ML estimates for real and hypothetical materials:

[ML-r2SCAN+rVV10] a-La₀.₆₅Zr₀.₁₂Al₀.₁₂Ti₀.₁₁O₁.₆₁₅ (remark: a learned potential made the glass): density = 5.69 g/cm³
[ML-r²SCAN] CrIr on amorphous Al2O3 (remark: a learned potential made the glass): unrelaxed work of separation = 2.07 J/m²
[ML-r²SCAN] BaLuAgSe₃ (P1): mean lattice thermal conductivity with one isotope of each element at 300 K by the Boltzmann equation in r2SCAN = 1.06 W/(m K)
[ML-r2SCAN+rVV10] C2/m NbTe2(10-1) on I41/amd Sn(101) (remark: this method failed a lab check): work of separation = 0.57 J/m²
[ML-HSE] paraelectric BaAl₂O₄: estimated band gap = 5.58 eV
[ML-r²SCAN] CaAl₂O₄ (Cm): hole mass = 4.0 m_e
[ML-r²SCAN] LaYRhCu (Amm2): shear modulus = 21.3 GPa
[ML-r2SCAN+U+rVV10] CsKCo₂Cl₈ (P1̄): hole mass = 8.6 m_e
[an ML model of the study of a defect (r2SCAN, against HSE06's band edges)] Fe₂O₃ (P3̄m1), carbon at an interstitial site (remark: further charges may be stable): defect's formation energy in mid-gap, under the growth that favours it = 2.81 eV
[ML-r2SCAN+rVV10 with HSE06 band edges] KAl2NbSe4 (Ama2), Se vacancy, in the growth that favours it most (remark: further charges may be stable): formation energy with Fermi level in mid gap = 1.75 eV
[ML-HSE06+SOC] interface of In₀.₃₁₂₅Ga₀.₆₈₇₅As₀.₄₃₇₅Sb₀.₅₆₂₅ with In₀.₆₂₅Al₀.₁₈₇₅Ga₀.₁₈₇₅As₀.₈₇₅Sb₀.₁₂₅, pseudomorphic on GaSb(001) (remark: this method failed a lab check): electron barrier from the first layer into the second = -0.15 eV
[ML-r2SCAN+rVV10 with HSE06 band edges] Ti-terminated tetragonal perovskite-type PbTiO₃ (100)/Sr (111) interface: electron barrier = 0.20 eV
[ML-r2SCAN+rVV10 with HSE06 band edges] hexagonal NbN (101̄0) on MgTa₂O₆ (101) (remark: this method failed a lab check): electron barrier = 1.69 eV
[ML-r2SCAN+rVV10] a-As₇C₈₈O₅ (mass density 2.721 g cm⁻³) (remark: a learned potential made the glass): formation energy = 0.45 eV/atom
[ML-r²SCAN] crystalline Zr3Nb on amorphous HfO2 with 7 O/nm² between them (remark: a learned potential made the glass): unrelaxed work of separation = 3.00 J/m²
[ML-HSE] CsCr₃O₈ (Pnma): electronic permittivity = 3.57